Surrogate-model predictions

baddeleyite (zirconium(IV) oxide), Cd–La complex (Cd<sub>Zr</sub>–La<sub>Zr</sub>) by ML-HSE06 → pairing energy for (Cd<sub>Zr</sub>-La<sub>Zr</sub>)<sup>3-</sup> formed from Cd<sub>Zr</sub><sup>2-</sup> + La<sub>Zr</sub><sup>1-</sup> (isolated defects minus complex) -0.15 eV